Machine-learning estimates, not calculations

According to estimated r2SCAN, the -3 state of Mn_In bound to a nearest-neighbour In vacancy in In2O3 (bixbyite) has a migration enthalpy of 2.08 eV.

According to ML-HSE06, Re occupying one Ga site and Al on the Ga sublattice on neighbouring sites in crystalline InGaZnO4, with Ga and Zn ordered in rows has a neutral complex dissociation energy of 0.04 eV.

At the surrogate HSE06 level, lanthanum on the indium site paired with a lithium atom at an interstitial site in In0.5Ga0.5As, with In and Ga in alternate (001) planes (the real alloy is mostly random) shows a binding energy (positive if they attract) (La_In(0) + Li_i(+1) → La_In–Li_i(+1)) of 0.09 eV.

At the surrogate HSE06 level, one F atom in place of a host O atom next to Sc on the Si sublattice in α-quartz SiO2 [P3221] shows a binding energy of the complex formed via F_O(+1) + Sc_Si(-1) → F_O–Sc_Si(0) of 2.47 eV.

At the ML-HSE06 level, the Si vacancy beside a Ge_Si substitution in silicon shows a Fermi-level-dependent binding energy at the conduction band's bottom of 0.39 eV.

At the ML-HSE06 level, La replacing Hf complexed with an interstitial vanadium atom in monoclinic HfO2 (remark: shallow levels aren't counted) shows a (2+/1+) double donor level above the valence band of 2.64 eV.

At the estimated HSE06 level, the C vacancy adjacent to Ge occupying one C site in diamond shows a pair binding energy for a Fermi level at the conduction band's bottom of 8.46 eV.

According to ML-estimated HSE06, the nearest-neighbour pair of a single O interstitial and a single Li interstitial in hexagonal La2O3 has a pair binding energy at total charge +2 of -0.02 eV.

According to ML-estimated HSE06, Al on Mg's site next to Lu on Mg's site in MgO [Fm-3m] has a binding energy for all-neutral constituents of 0.45 eV.

According to ML-HSE06, the Cd_Ga-Y_Ga complex in wurtzite GaN has a binding energy of the pair in charge state 0 of 0.04 eV.

At the ML-HSE06 level, the Se_O-Sr_Zr pair in monoclinic ZrO2 (remark: shallow levels aren't counted) shows a location of ε(0/-2) above the valence band edge of 2.22 eV.

At the ML-predicted HSE06 level, substitutional lanthanum on the aluminum sublattice next to lithium replacing an aluminum atom in alpha-Al2O3 shows a binding energy evaluated at mid-gap of 0.29 eV.